Estimates, from a fitted model

For each compound: ML-estimated atomic volume [Å³]; ML-estimated formation enthalpy [eV/at.]; ML-estimated thermal conductivity [W/(m K)]; ML-estimated melting point [K]
HfSbRh = 20.0 -1.03 9.6 2031
PrHf3Be39PPb = 10.10 -0.19 21.9 1944
K2Al2P3 = 24.7 -0.78 3.59 1356
Na0.25K0.75Ge = 31.2 -0.25 0.77 799
F6C6SeI2 = 17.95 -0.65 1.17 435
BeGa2O4 (Fd-3m) = 9.01 -2.52 14.1 1984
Ge6I3O2 (P21/c) = 27.2 -0.58 1.34 712
Ti2CuH5 = 7.43 -0.32 16.4 1163
Ba3CuRu2O9 = 13.76 -2.06 1.74 1642
NaNdV2H2CoO7 = 10.69 -2.27 2.62 1439
Na2NO3F = 13.02 -1.40 1.52 707
LiLa2MnO6 = 11.57 -2.96 2.66 1848
H6C5SeI3O2 = 16.61 -0.19 1.53 461
BaTm6Pd7O24 = 11.84 -2.10 3.77 1799
Ca3GdRhO6 = 12.88 -2.91 1.91 2079
K2Cd2H2I4Br2O = 30.5 -1.12 0.426 610
P8H4O4Hf = 16.14 -0.87 3.19 721
Y2Al3.84Ga0.16NiGe2 = 18.49 -0.71 19.1 1412
H6WN2O9 = 10.35 -0.86 1.30 410
Cs3Ge7 = 32.9 -0.24 0.93 860
KAlC4O8 = 12.84 -1.81 2.66 826
Rb3K3Cl8 = 33.4 -2.00 1.03 686
NaH5CSNO4 = 10.11 -0.98 0.85 485
Sr2AlH7 = 11.60 -0.45 3.48 1075